Rough figures, taken from calculations and perturbed at random

monoclinic zirconia (P2$_1$/c, monoclinic), antimony hopping between interstitial positions, monoclinic, charge state +5 by approximate HSE06 (remark: r2SCAN's barrier changed by -0.31 eV from the smaller supercell to the larger, so it may not be converged in the cell's size) -> migration barrier E$_m$ in the [1 0 1] direction 2.25 eV
cubic cadmium telluride (F$\bar{4}$3m, cubic), platinum hopping between interstitial positions, zinc-blende, charge state 0 by approximate r²SCAN -> 3D migration energy barrier E$_m$ 0.61 eV
tetragonal titanium dioxide (P4$_2$/mnm, tetragonal), copper hopping between interstitial positions, rutile, charge state +1 by approximate r²SCAN -> migration barrier E$_m$ in the [0 0 1] direction 0.31 eV
tetragonal tin dioxide (P4$_2$/mnm, tetragonal), germanium–vacancy pair moving on the tin sublattice, rutile, charge state -4 by approximate r²SCAN (remark: r2SCAN's barrier changed by -0.31 eV from the smaller supercell to the larger, so it may not be converged in the cell's size) -> 3D migration energy barrier E$_m$ 2.8 eV
rhombohedral lanthanum aluminate (R$\bar{3}$c, rhombohedral), germanium hopping between interstitial positions, rhombohedral, charge state +4 by approximate HSE06 -> migration barrier E$_m$ in the [1 2 $\bar{1}$] direction 0.97 eV
tetragonal ordered In$_{0.5}$Ga$_{0.5}$As (P$\bar{4}$m2, tetragonal), chlorine hopping between interstitial positions, ordered zinc-blende, charge state +1 by approximate r²SCAN -> migration energy barrier E$_m$ parallel to the (0 0 1) plane 1.13 eV
cubic zinc telluride (F$\bar{4}$3m, cubic), hydrogen hopping between interstitial positions, zinc-blende, charge state -1 by approximate r²SCAN -> 3D migration energy barrier E$_m$ 1.28 eV
cubic silicon carbide (F$\bar{4}$3m, cubic), tellurium–vacancy pair moving on the silicon sublattice, 3C, charge state 0 by approximate r²SCAN (remark: r2SCAN's barrier changed by +0.47 eV from the smaller supercell to the larger, so it may not be converged in the cell's size; The program warned of excitonic_instability at the lowest form or on the highest hop, so an electronic state may not be the lowest; At the highest saddle the closed shell isn't the lowest electronic state) -> 3D migration energy barrier E$_m$ 5.54 eV
rhombohedral alumina (R$\bar{3}$c, rhombohedral), calcium hopping between interstitial positions, corundum, charge state +2 by approximate r²SCAN -> 3D migration energy barrier E$_m$ 2.87 eV
cubic indium phosphide (F$\bar{4}$3m, cubic), yttrium–vacancy pair moving on the indium sublattice, zinc-blende, charge state -3 by approximate r²SCAN -> 3D migration energy barrier E$_m$ 1.88 eV
cubic zinc selenide (F$\bar{4}$3m, cubic), gallium hopping between interstitial positions, zinc-blende, charge state +3 by approximate HSE06 -> 3D migration energy barrier E$_m$ 2.21 eV
cubic boron arsenide (F$\bar{4}$3m, cubic), hafnium hopping between interstitial positions, zinc-blende, charge state 0 by approximate HSE06 -> 3D migration energy barrier E$_m$ 2.47 eV
cubic zinc sulfide (F$\bar{4}$3m, cubic), tin–vacancy pair moving on the zinc sublattice, zinc-blende, charge state 0 by approximate HSE06 -> 3D migration energy barrier E$_m$ 1.37 eV
hexagonal beryllium oxide (P6$_3$mc, hexagonal), sulfur–vacancy pair moving on the oxygen sublattice, wurtzite, charge state +2 by approximate r²SCAN -> migration energy barrier E$_m$ parallel to the (0 0 1) plane 2.24 eV
cubic copper (Fm$\bar{3}$m, cubic), nickel–vacancy pair moving on the copper sublattice, fcc by approximate r²SCAN -> 3D migration energy barrier E$_m$ 1.09 eV
cubic ordered Si$_{0.5}$Ge$_{0.5}$ (F$\bar{4}$3m, cubic), calcium hopping between interstitial positions, ordered zinc-blende, charge state +2 by approximate HSE06 -> 3D migration energy barrier E$_m$ 1.73 eV
cubic YAG (Ia$\bar{3}$d, cubic), indium hopping between interstitial positions, garnet, charge state +1 by approximate r²SCAN -> 3D migration energy barrier E$_m$ 0.97 eV
cubic gallium antimonide (F$\bar{4}$3m, cubic), palladium hopping between interstitial positions, zinc-blende, charge state 0 by approximate HSE06 -> 3D migration energy barrier E$_m$ 0.25 eV
cubic yttrium oxide (Ia$\bar{3}$, cubic), sulfur–vacancy pair moving on the oxygen sublattice, bixbyite, charge state 0 by approximate HSE06 (remark: At the highest saddle the closed shell isn't the lowest electronic state) -> 3D migration energy barrier E$_m$ 2.27 eV
cubic gallium phosphide (F$\bar{4}$3m, cubic), molybdenum hopping between interstitial positions, zinc-blende, charge state 0 by approximate r²SCAN (remark: If the spin changes on the way, to 4 unpaired electrons, the barrier in r2SCAN could be as low as 1.72 eV; If the spin changes on the way, to 4 unpaired electrons, the barrier in HSE06 could be as low as 1.74 eV; If the spin changes on the way, to 2 unpaired electrons, the barrier in r2SCAN in the smaller cell could be as low as 2.10 eV) -> 3D migration energy barrier E$_m$ 1.94 eV
hexagonal gallium nitride (P6$_3$mc, hexagonal), cobalt hopping between interstitial positions, wurtzite, charge state +2, unpaired electrons: 3 by approximate HSE06 -> migration energy barrier E$_m$ parallel to the (0 0 1) plane 1.82 eV
cubic carbon (Fd$\bar{3}$m, cubic), zinc hopping between interstitial positions, diamond-cubic, charge state +2 by approximate HSE06 -> 3D migration energy barrier E$_m$ 0.43 eV
monoclinic ordered Hf$_{0.5}$Zr$_{0.5}$O$_2$ (Pc, monoclinic), platinum hopping between interstitial positions, ordered ferroelectric, charge state +2 by approximate r²SCAN -> migration barrier E$_m$ in the [1 0 0] direction 1.79 eV
cubic titanium nitride (Fm$\bar{3}$m, cubic), zirconium–vacancy pair moving on the titanium sublattice, rock-salt by approximate r²SCAN -> 3D migration energy barrier E$_m$ 4.38 eV
hexagonal tungsten diselenide (P6$_3$/mmc, hexagonal), cobalt hopping between interstitial positions, bulk 2H, charge state 0, unpaired electrons: 1 by approximate HSE06 (remark: At the lowest form or the saddle a carrier is only weakly bound, and spreads over much of the supercell) -> migration energy barrier E$_m$ parallel to the (0 0 1) plane 0.47 eV
tetragonal hafnium silicate (I4$_1$/amd, tetragonal), silver hopping between interstitial positions, zircon-type, charge state +1 by approximate r²SCAN -> migration barrier E$_m$ in the [0 0 1] direction 0.11 eV
cubic platinum (Fm$\bar{3}$m, cubic), zirconium–vacancy pair moving on the platinum sublattice, fcc by approximate r²SCAN -> 3D migration energy barrier E$_m$ 1.47 eV
cubic magnesium oxide (Fm$\bar{3}$m, cubic), fluorine–vacancy pair moving on the oxygen sublattice, rock-salt, charge state +1 by approximate HSE06 (remark: At the highest saddle the closed shell isn't the lowest electronic state) -> 3D migration energy barrier E$_m$ 4.31 eV
YF3 (Pnma), Fe migration by the interstitial mechanism, orthorhombic, charge +3, unpaired electrons: 5 by approximate r²SCAN -> migration barrier E$_m$ in the [0 1 0] direction 1.73 eV
Ti (P63/mmc), Pt migration by the vacancy mechanism, hcp, on Ti's site, paired with a vacancy of Ti by approximate r²SCAN -> migration energy barrier E$_m$ parallel to the (0 0 1) plane 1.06 eV
trigonal silica (P3$_2$21, trigonal), helium hopping between interstitial positions, α-quartz, charge state 0 by approximate HSE06 -> migration barrier E$_m$ in the [0 0 1] direction 0.35 eV
cubic indium oxide (Ia$\bar{3}$, cubic), iron hopping between interstitial positions, bixbyite, charge state +2, unpaired electrons: 4 by approximate HSE06 -> 3D migration energy barrier E$_m$ 0.95 eV